# Learned estimates of DFT results for real and hypothetical materials (not simulated directly)

With ML-r²SCAN+rVV10 with HSE06 band edges, we obtain for the NiTe2/MoSSe monolayer (Se side down) junction (remark: this method failed a lab check) a Schottky barrier to the conduction band of 0.96 eV. Calculations on ZrB12(100) (Fm-3m) deposited on SrO(100) (Fm-3m) with ML-r²SCAN+rVV10 with HSE06 band edges (remark: this method failed a lab check) yield a Schottky barrier to the conduction band of 0.79 eV.